Estimates for ideal, clean interfaces

estimated r2SCAN+rVV10 predicts that Cu3Au(111) on B-ended VB2(0001) (aluminium diboride structure) (remark: this method has passed no lab check, and failed one on pairs that react) has an ideal work of separation (W_sep) of 3.17 J m-2.

estimated r2SCAN+rVV10 predicts that orthorhombic CaAg(010)/tetragonal BaTe3(101) (remark: this method failed a lab check: work of separation) has a separation work of 2.13 J m-2.

estimated r2SCAN+rVV10 predicts that Fm-3m Pb(111) on F-43m NbRuSb(110) (remark: this method failed a lab check: work of separation) has a separation work of 1.76 J m-2.

estimated r2SCAN+rVV10 predicts that face-centered cubic Pb(100)/rhombohedral TlErS2(0001) (remark: this method failed a lab check: work of separation) has a separation work of 0.3 J m-2.

estimated r2SCAN+rVV10 gives hexagonal PdTe(10-10)/hexagonal close-packed Lu(10-10) a separation work of 3.13 J m-2.

estimated r2SCAN+rVV10 gives rhombohedral HgIn(01-12)/hexagonal BaAg5(10-10) a separation work of 1.41 J m-2.

estimated r2SCAN+rVV10 predicts that hexagonal Nb2AlC(10-10)/tetragonal PdHg(110) has a separation work of 1.85 J m-2.

estimated r2SCAN+rVV10 predicts that orthorhombic VB(010)/CsCl-type YbPd(111) has a separation work of 3.42 J m-2.

estimated r2SCAN+rVV10 gives β-NaFeO2-type LiGaO2(100) covered by Tl(0001) (remark: this method failed a lab check: a work of adhesion's change between two substrates) an ideal work of separation (W_sep) of 0.95 J m-2.

estimated r2SCAN+rVV10 gives cubic CoSi(110)/B2 PrHg(110) a separation work of 2.44 J m-2.

estimated r2SCAN+rVV10 predicts that rutile-type IrO2(100)/cubic K2O(110) (remark: this method failed a lab check: work of separation) has a separation work of 2.09 J m-2.

estimated r2SCAN+rVV10 predicts that R-3m PdCoO2(0001) on Fm-3m AcH2(110) has a separation work of 3.93 J m-2.

estimated r2SCAN+rVV10 predicts that B-type pentoxide-type Ta2O5(111) covered by Pt(001) (remark: this method failed a lab check: a work of adhesion's change between two substrates) has an ideal work of separation (W_sep) of 1.03 J m-2.

estimated r2SCAN+rVV10 gives cubic InSb(110)/NaCl-type NaI(100) a separation work of 0.23 J m-2.

estimated r2SCAN+rVV10 gives hexagonal Hf5Si3(10-10)/cubic La2Hf2O7(110) (remark: this method failed a lab check: work of separation) a separation work of 1.34 J m-2.

estimated r2SCAN+rVV10 predicts that Pm-3n Nb3Sn(111) on I4/mcm CoSn2(100) has a separation work of 2.67 J m-2.

estimated r2SCAN+rVV10 predicts that antifluorite Ir2P(111)/monoclinic BiO2(111) (remark: this method failed a lab check: work of separation) has a separation work of 2.65 J m-2.

estimated r2SCAN+rVV10 predicts that orthorhombic Mo2C(010)/trigonal Te(10-10) (remark: this method failed a lab check: work of separation) has a separation work of 2.32 J m-2.

estimated r2SCAN+rVV10 predicts that tetragonal TiSb2(101)/orthorhombic Cu3Ge(100) has a separation work of 1.83 J m-2.

estimated r2SCAN+rVV10 gives Os(0001) on SiC(11−20) (4H structure) (remark: this method failed its lab check) an ideal work of separation (W_sep) of 4.22 J m-2.

estimated r2SCAN+rVV10 predicts that cubic HoTe(100)/body-centered cubic W(110) has a separation work of 2.23 J m-2.

estimated r2SCAN+rVV10 gives monoclinic MoO2(10-1)/orthorhombic Cu2SnTe3(010) a separation work of 0.3 J m-2.

estimated r2SCAN+rVV10 gives Pmmn Cu3Al(001) on R-3m PtTe(0001) a separation work of 1.21 J m-2.

estimated r2SCAN+rVV10 gives CrSi2-type TaGe2(0001)/tetragonal Th2N2Te(102) (remark: this method failed a lab check: work of separation) a separation work of 1.34 J m-2.

estimated r2SCAN+rVV10 predicts that cubic YH2(110)/orthorhombic MoGe2(101) has a separation work of 2.22 J m-2.

estimated r2SCAN+rVV10 predicts that β-SiB3(100)/B3 AlSb(110) has a separation work of 2.13 J m-2.

estimated r2SCAN+rVV10 predicts that tetragonal TlAlF4(001)/SiO2(001) (P41212) has a separation work of 0.89 J m-2.

estimated r2SCAN+rVV10 gives tetragonal Ta4N5(001)/bct In(001) a separation work of 1.23 J m-2.

estimated r2SCAN+rVV10 predicts that WC-terminated ζ-Fe2N-type W2C(110) covered by Pb(111) (remark: this method has passed no lab check, and failed one on pairs that react) has an ideal work of separation (W_sep) of 1.93 J m-2.

estimated r2SCAN+rVV10 gives B2 NdCd(110)/hexagonal LaBr3(11-20) (remark: this method failed a lab check: work of separation) a separation work of 0.57 J m-2.

estimated r2SCAN+rVV10 gives zinc-blende BN(111)B/rhombohedral RbSmSe2(0001) a separation work of 0.58 J m-2.

estimated r2SCAN+rVV10 gives hexagonal close-packed Os(0001)/cubic PbSe(111) (remark: this method failed a lab check: work of separation) a separation work of 1.22 J m-2.